Formula; Space group; Theory; Remark; Highest phonon wavenumber at q = 0 (without LO–TO splitting) [cm^-1]
monoclinic gallium vanadium oxide (GaVO4); P2_1/c, monoclinic; ML-r2SCAN; without LO-TO splitting; 1006
tetragonal Ra3GeO5; P4/ncc, tetragonal; ML-r2SCAN; without LO-TO splitting; 755